ML estimates for materials that may not exist (not first-principles results).

tetragonal Ni3Ga6V2TiO18 (space group P4, tetragonal) by ML-r2SCAN+U and HSE06 -> highest polar longitudinal frequency 834 cm-1
orthorhombic Pt7Sn4NiBa8 (space group Cmmm, orthorhombic) by ML-r2SCAN -> least unscreened plasma energy over polarisations 0.99 eV
cubic TiCu2TeO6 (space group Fm-3m, cubic) by ML-r2SCAN shifted to the HSE06 gap -> refractive index at 589 nm 2.97
trigonal BiCu2YO4 (space group P-3m1, trigonal) by ML-r2SCAN -> refractive index 2.34
VS4 (space group C2/c), N on S's site by ML-HSE06 (remark: further charges may be stable) -> transition level below conduction band (+1/0) 1.67 eV
monoclinic Sr2NbO9P2F (space group P21, monoclinic) by ML-r2SCAN -> largest clamped film e31f 0.116 C/m²
orthorhombic Rh12Sn11Cu3Zn2Mg3 (space group Pnma, orthorhombic) by ML-r2SCAN -> reflectance (650 nm) 52.7 %
P42/mnm SnO2(100)/Pnma Ca2Ge(100) stack by ML-r2SCAN+rVV10 -> shortest distance across 2.13 Å
trigonal Al2SrC2 (space group P-3m1, trigonal) by ML-r2SCAN -> elastic constant (C11) 271 GPa
rhombohedral Ag7Co9Ga3Sc12Y2 (space group R-3m, rhombohedral) by ML-r2SCAN -> highest plasma frequency 2.51 eV
pseudo-scheelite ReCsO4 by ML-r2SCAN shifted to the HSE06 gap -> refractive index at long wavelengths 1.76
tetragonal In4CoHf5 (space group P4/mmm, tetragonal) by ML-r2SCAN -> interband ε2 (0.5 eV) 49
Ba6P3N (space group R-3) by ML-r2SCAN -> mean longitudinal polar phonon 30.9 meV
monoclinic Sn8GdNd3C2N12 (space group P21, monoclinic) by ML-r2SCAN -> minimum lattice thermal conductivity 0.96 W/(m K)
V4Cd2BiP2F28 (space group P2/m) by ML-r2SCAN+U+rVV10 -> distance to the next valence band of its spin 0.016 eV
hexagonal Mo2TiPC2 (space group P63/mmc, hexagonal) by ML-r2SCAN -> vibrational free energy (200 K) 58.3 meV/atom